| crystal | method | valence-band offset (film minus the substrate) [eV] |
|---|---|---|
| Pm3̄m BaZrO₃(110)/R3̄m Sb₂Te₂Se(0001) heterointerface | ML-r2SCAN+rVV10 with HSE06 band edges | -2.26 |
| Fm3̄m SrTe(100)/P2/c ScNbO₄(010) heterointerface | ML-r2SCAN+rVV10 with HSE06 band edges | 3.44 |